Estimates for ideal, clean interfaces

ML-r2SCAN+rVV10 gives marcasite-type nickel diantimonide (101)/hexagonal manganese telluride (10-10) (remark: this method failed a lab check: work of separation) an interface separation energy of 0.69 J/m^2.

ML-r2SCAN+rVV10 gives gold(001)/corundum-structured alumina(0001) (remark: this method failed a lab check: a work of adhesion's change between two substrates) a work of interfacial separation per unit area of 0.98 J/m^2.

ML-r2SCAN+rVV10 predicts that I4/mmm TaNi2(001) on Pm-3m TbMg(110) has an interface separation energy of 3.35 J/m^2.

ML-r2SCAN+rVV10 predicts that cubic iron disulfide (100)/tetragonal InGaP2(100) [zincblende (110)] has an interface separation energy of 1.05 J/m^2.

ML-r2SCAN+rVV10 predicts that P63/mmc Be(0001) on P42/mnm MnF2(101) (remark: this method failed a lab check: work of separation) has an interface separation energy of 0.92 J/m^2.

ML-r2SCAN+rVV10 gives cubic ScPd3(110)/tetragonal tungsten disilicide (110) an interface separation energy of 3.89 J/m^2.

ML-r2SCAN+rVV10 predicts that R-3 Ba2BiSbO6(11-20) on Imma Zn2SnO4(010) [spinel (110)] has an interface separation energy of 1.59 J/m^2.

ML-r2SCAN+rVV10 gives trigonal titanium disulfide (0001)/rhombohedral zinc metagermanate (0001) an interface separation energy of 0.47 J/m^2.